Si3Sb9Ir2Au6 [Cmmm] by ML-r2SCAN meta-GGA -> Fermi-level density of states 0.30 per eV per atom
Y3ScS3O3 [Ia-3] by ML-r2SCAN shifted to the HSE06 gap -> photon energy hν at the 1 per micron onset of direct absorption 3.7 eV
Li3FeO3 [P-1] by ML-r2SCAN+U -> phonon free energy at 600 K -18 meV per atom
TiSn5 [P6322] by ML-r2SCAN meta-GGA -> Young's modulus E 63 GPa